compound	space group	theory	predicted band gap E_g [eV]
SrYCuSeS2	P-1	ML-HSE06	2.06
rubidium potassium fluoride RbK5F6	C2/m	ML-HSE06	8.16
Ra2InNbO6	Fm-3m	ML-GW (G₀W₀@r2SCAN)	5.57
Na-Cs-Ni compound NaCsNi4	I4/mcm	ML-HSE06	0.00
AcYTeO6	P312	ML-HSE06	4.89
magnesium titanium platinum sulfide MgTiPt2S7	C2	ML-HSE06	1.40
manganese titanium tin sulfide MnTi16Sn3S40	P1	ML-HSE06	0.53
LaYSrSiO6	P4/nmm	ML-HSE06	5.54
P2O5	P4/n	ML-DD-RSH-CAM	10.09
cesium protactinium fluoride Cs2PaF7	C2/c	ML-HSE06	6.30
Sn(SeO3)2	P21/c	ML-DD-r2SCANH with spin-orbit coupling	6.51
Mg4Zn7In4FeSe16	Pm	ML-HSEsol	1.44
Ba2PbLa2	Immm	ML-HSE06 with spin-orbit coupling	0.00
BaInSb	C2/m	ML-HSE06	0.00
Li6Ca3ZnP2N8	P1	ML-DD-RSH-CAM	4.45
TlBiSi2O6	C2/c	ML-DD-r2SCANH with spin-orbit coupling	4.96